# Estimates from a network trained on simulations for real and hypothetical materials

With ML-hybrid DFT (HSE06), we obtain for a S-site vacancy (V_S) in NiAl2S3 (Cmc21, No. 36) (remark: further charges may be stable) a transition level above valence band (0/-1) of 1.3 eV.
Calculations on a C dopant on an As site (C_As) in chalcopyrite-ordered In0.5Ga0.5As with ML-r2SCAN+rVV10 with HSE06 band edges (remark: further charges may be stable) yield a transition level above valence band (0/-1) of 0.0 eV.
Calculations on a N dopant on an O site (N_O) in calcium orthostannate (Pbam, No. 55) with ML-r2SCAN with HSE06 band edges (remark: further charges may be stable) yield a transition level above valence band (0/-1) of 2.4 eV.
Calculations on a Mn dopant on a Ca site (Mn_Ca) in Ca3Al2Si3O12 (Ia-3d, No. 230) with ML-r2SCAN with HSE06 band edges (remark: further charges may be stable) yield a transition level above valence band (0/-1) of 6.2 eV.
Calculations on Al vacancy in Zn4GaAl5S12 (P1) with ML-r2SCAN with HSE06 band edges (remark: further charges may be stable) yield a transition level above valence band (0/-1) of 1.1 eV.
With ML-DD-RSH-CAM, we obtain for interstitial Ta (Ta_i) in CoTaO4 (I41md, No. 109) (remark: further charges may be stable) a transition level above valence band (0/-1) of 3.7 eV.
With ML-hybrid DFT (HSE06), we obtain for a Be dopant on a B site (Be_B) in CuBO2 (Pna21, No. 33) (remark: further charges may be stable) a transition level above valence band (0/-1) of 0.4 eV.
Calculations on a Li dopant on a Sr site (Li_Sr) in Sr2Sn (Pnma, No. 62) with ML-hybrid DFT (HSE06) (remark: further charges may be stable) yield a transition level above valence band (0/-1) of 0.0 eV.